Surrogate-model predictions

## Tl (0001)/TiSi2 (111) (C54 structure) interface
ML-estimated r2SCAN+rVV10 results
remark: this method has passed no lab check, and failed one on pairs that react
work of separation: 1.02 J/m²

## Pm-3m TmAu(110) on Pnma Cr3C(001)
ML-estimated r2SCAN+rVV10 results
work of separation: 3.37 J/m²

## Os (0001)/Pd7Se4 (010)
ML-estimated r2SCAN+rVV10 results
work of separation: 3.03 J/m²

## Zr (10-11)/Ba3As2O8 (01-12)
ML-estimated r2SCAN+rVV10 results
remark: this method failed a lab check: work of separation
work of separation: 1.49 J/m²

## LuPd (110)/GaP (110)
ML-estimated r2SCAN+rVV10 results
remark: this method failed a lab check: work of separation
work of separation: 1.95 J/m²

## Fm-3m Ag(100) on Immm Rb2PtS2(001)
ML-estimated r2SCAN+rVV10 results
remark: this method failed a lab check: work of separation
work of separation: 0.42 J/m²

## Fm-3m LaTe(100) on P-421c Pd4S(001)
ML-estimated r2SCAN+rVV10 results
work of separation: 2.73 J/m²

## P63/mmc Re(10-10) on P63/m PrBr3(11-20)
ML-estimated r2SCAN+rVV10 results
remark: this method failed a lab check: work of separation
work of separation: 0.7 J/m²